However they are worded, all statements below give machine-learned estimates of the named method's results, not calculations or measurements. Some random noise has been added.

Entry for the In_Si substitutional defect at the junction of TiAl2 and Si (001) (remark: an idealized interface): estimated r2SCAN best-site segregation energy = about -0.88 eV.
Note on an extra Ni atom between lattice sites placed at the YRh-on-Si (111) interface (remark: an idealized interface): segregation energy (dopant energy at the best interface site minus that inside the semiconductor) with estimated r2SCAN is -1.4 eV.
Estimated binding energy (cost of moving the two defects far apart, all species neutral) for an extra Hf atom on the monolayer and the vanadium adatom on neighbouring sites in 1L MoS2 (estimated HSE06): 0.40 eV.
We report the estimated r2SCAN+rVV10 work of separation (relaxed, with the impurity staying on whichever surface gives the lower energy) for an overlayer of Rh (111) on KTaO3 (110) (cubic perovskite type) with a sheet density of 5.9e14 F atoms per cm² at the buried interface (remark: this method failed a lab check: a work of adhesion's change between two substrates) as 2.01 J/m^2.
System: Sb on the Si sublattice at the buried interface of NiP (relaxed from COD 1537574)-covered Si (110) (remark: an idealized interface); functional: estimated r2SCAN; bulk-to-interface segregation energy: -0.88 eV.
Method: estimated r2SCAN; property: relaxed interfacial work of separation; structure: a layer of Sn (100) on a substrate of TiN (001) (rock salt type) with 2.2 Mg atoms per square nanometre sandwiched between them (remark: not checked against measurements); value: 0.6 J/m^2.
Q: What is the estimated HSE06 association energy for neutral pair from neutral constituents (positive means attraction) for a substitutional silicon impurity at the oxygen site complexed with a substitutional calcium impurity at the beryllium site in wurtzite BeO? A: 0.5 eV.
With estimated HSE06, the pairing energy for neutral pair from neutral constituents (energy released on pairing) for the Ti–Re complex (Ti<sub>Si</sub>–Re<sub>Si</sub>) in 3C-SiC (F-43m) is 0.56 eV.
The binding energy for neutral pair from neutral constituents (positive means attraction) obtained with estimated HSE06 for the (Na<sub>Ge</sub>–Au<sub>i</sub>) defect complex in diamond-cubic Ge (Fd-3m, No. 227) is about 3.1 eV.
Estimated HSE06 puts the pair binding energy for neutral pair from neutral constituents (isolated defects minus complex) for interstitial O next to interstitial Pt in MgO (Fm-3m) at about 3.7 eV.
[estimated HSE06] The binding energy E$_{b}$ (neutral defects, positive = bound) for the Be$_{\mathrm{Si}}$–Sr$_{\mathrm{Si}}$ complex in Si-I is 2.3 eV.
If you need the binding energy E_b (energy cost of separating the pair) for neutral pair from neutral constituents for the complex formed by Ca on the Ti site and a vanadium interstitial in antiferrodistortive TiSrO3, estimated HSE06 gives 4.41 eV.
Modelling the nearest-neighbour pair of the S adatom and the H adatom in 1L MoTe2 with estimated HSE06, one finds that the neutral complex binding energy is 1.62 eV.
